Note: every value here is a machine-learned estimate of the named method's result; none was calculated or measured. Some random noise has been added.

Method: ML-estimated HSE; property: vacancy-dopant cluster binding energy (amount by which the neutral cluster lies below all its isolated neutral parts); structure: a complex of one vacancy and one S and three Sb on adjoining lattice sites in diamond cubic Si (Fd-3m); value: about 7.2 eV.
For a Fe–Ni defect pair (Fe_Ge–Ni_i) in Ge, we find the ML-estimated HSE binding energy (positive if they attract) (between neutral defects) to be 1.6 eV.
Here the pair binding energy for neutral pair from neutral constituents (positive means attraction) for interstitial N next to interstitial Ni in zinc-blende SiGe (F-43m, an ordered alloy) is given by ML-estimated HSE as about 1.82 eV.
Modelling Ag on Si's site next to interstitial N in diamond cubic Si (Fd-3m) with ML-estimated HSE, one finds that the binding energy (positive if they attract) (between neutral defects) is about 1.4 eV.
